Estimated by a model fitted to DFT

Calculations on a cubic Li2Se(111)/monoclinic ZrSe3(001) stack with ML-predicted r2SCAN+rVV10 yield an interface separation energy of 0.3 J/m².
Calculations on Fm-3m ThO2(111) on P3121 BiPO4(0001) with ML-predicted r2SCAN+rVV10 yield an interface separation energy of 1 J/m².
With ML-predicted r2SCAN+rVV10, we obtain for I4/mcm Ta5Ge3(110) on Fm-3m RbH(110) (remark: this method failed a lab check: work of separation) an interface separation energy of 1.2 J/m².
Calculations on an α-Ta(110)/α-B6O(0001) stack with ML-predicted r2SCAN+rVV10 (remark: this method failed a lab check: work of separation) yield an interface separation energy of 4.4 J/m².
Calculations on a tetragonal TiGa3(101)/tetragonal Cu2HgSiTe4(110) stack with ML-predicted r2SCAN+rVV10 (remark: this method failed a lab check: work of separation) yield an interface separation energy of 1.4 J/m².
Calculations on an orthorhombic YSi(010)/body-centered cubic Li(111) stack with ML-predicted r2SCAN+rVV10 yield an interface separation energy of 1.3 J/m².
Calculations on Au(001) on Ta2Si(112) (CuAl2 structure) with ML-predicted r2SCAN+rVV10 (remark: this method has passed no lab check, and failed one on pairs that react) yield a work of interfacial separation per unit area of 3.4 J/m².
Calculations on an orthorhombic K2PtS2(001)/anosovite-type Ta3N5(001) stack with ML-predicted r2SCAN+rVV10 yield an interface separation energy of 0.8 J/m².
Calculations on a monoclinic TaAs2(10-1)/NaCl-type InTe(100) stack with ML-predicted r2SCAN+rVV10 yield an interface separation energy of 0.7 J/m².
With ML-predicted r2SCAN+rVV10, we obtain for an orthorhombic Ru5Si3(100)/orthorhombic SrSn(001) stack an interface separation energy of 2.3 J/m².
Calculations on a face-centered cubic Rh(111)/hexagonal Nb4AlC3(0001) stack with ML-predicted r2SCAN+rVV10 yield an interface separation energy of 5.8 J/m².
With ML-predicted r2SCAN+rVV10, we obtain for a hexagonal Zr(10-11)/tetragonal CdGeAs2(100) stack (remark: this method failed a lab check: work of separation) an interface separation energy of 3 J/m².
With ML-predicted r2SCAN+rVV10, we obtain for Co(0001) bonded to orthorhombic perovskite-type SrSnO3(001) (remark: this method failed a lab check: a work of adhesion's change between two substrates) a work of interfacial separation per unit area of 2.2 J/m².
With ML-predicted r2SCAN+rVV10, we obtain for an α-Co2Si(100)/hexagonal Tb(0001) stack an interface separation energy of 4.4 J/m².
With ML-predicted r2SCAN+rVV10, we obtain for a hexagonal TiSe(10-10)/β-Li3Sb(100) stack (remark: this method failed a lab check: work of separation) an interface separation energy of 0.6 J/m².
With ML-predicted r2SCAN+rVV10, we obtain for Pnma Ca2Ge(100) on P-3m1 Er2O2Se(0001) an interface separation energy of 0.8 J/m².
Calculations on Fm-3m Ag(100) on Fm-3m CdF2(111) with ML-predicted r2SCAN+rVV10 (remark: this method failed a lab check: work of separation) yield an interface separation energy of 0.7 J/m².
With ML-predicted r2SCAN+rVV10, we obtain for Fm-3m Al(111) on Pm-3m HoRh(100) an interface separation energy of 4 J/m².
With ML-predicted r2SCAN+rVV10, we obtain for Ru(0001) bonded to B-terminated aluminium diboride-type TaB2(0001) (remark: this method has passed no lab check, and failed one on pairs that react) a work of interfacial separation per unit area of 4.6 J/m².
With ML-predicted r2SCAN+rVV10, we obtain for I-4 ZnGa2Se4(100) on P4/mbm KAlF4(001) an interface separation energy of 0.1 J/m².
With ML-predicted r2SCAN+rVV10, we obtain for a cubic Laves phase YRh2(111)/rhombohedral AlF3(0001) stack (remark: this method failed a lab check: work of separation) an interface separation energy of 2.1 J/m².
Calculations on a tetragonal TaRu(101)/orthorhombic GeS(100) stack with ML-predicted r2SCAN+rVV10 (remark: this method failed a lab check: work of separation) yield an interface separation energy of 2.2 J/m².
With ML-predicted r2SCAN+rVV10, we obtain for a D8m V5Si3(110)/cubic RuAl(110) stack an interface separation energy of 4.8 J/m².
With ML-predicted r2SCAN+rVV10, we obtain for a tetragonal Nb5Si3(100)/cubic Laves phase ScNi2(110) stack an interface separation energy of 4.3 J/m².